Estimated by a model fitted to DFT

1. o-hafnium(IV) oxide (#29), complex of a chromium interstitial defect and a substitutional arsenic impurity at the hafnium site: ML-HSE06 hybrid DFT (remark: shallow levels aren't counted) E(3-/4-) - E_VBM 5.65 eV
2. C-type yttrium sesquioxide, complex of a substitutional tantalum impurity at the yttrium site and a substitutional calcium impurity at the yttrium site: ML-predicted HSE06 hybrid DFT association energy (isolated defects minus complex) for neutral pair from neutral constituents 4.66 eV
3. beta-trisilicon tetranitride, complex of a substitutional sodium impurity at the silicon site and a substitutional carbon impurity at the silicon site: surrogate HSE06 hybrid DFT association energy (isolated defects minus complex) for Fermi level at the conduction band minimum -1.79 eV
4. 4H-SiC (P63mc), F on C's site next to Zn on C's site: ML-HSE06 hybrid DFT (remark: shallow levels aren't counted) E(2+/+) - E_VBM 0.45 eV
5. α-quartz silicon(IV) oxide (#154), migration of the aluminum interstitial, singly negative: ML-predicted r2SCAN meta-GGA migration barrier 1.48 eV
6. ZB gallium monoarsenide, complex of a copper interstitial defect and a substitutional carbon impurity at the gallium site: estimated HSE06 hybrid DFT (remark: shallow levels aren't counted) E_CBM - E(2+/0) 0.7 eV
7. diamond (carbon), complex of a nitrogen interstitial defect and a carbon self-interstitial: ML-HSE06 hybrid DFT association energy (isolated defects minus complex) for Fermi level in the middle of the gap 4.86 eV
8. hexagonal boron nitride, complex of a substitutional iron impurity at the boron site and a substitutional aluminum impurity at the boron site: surrogate HSE06 hybrid DFT association energy (isolated defects minus complex) for Fermi level at the conduction band minimum -0.37 eV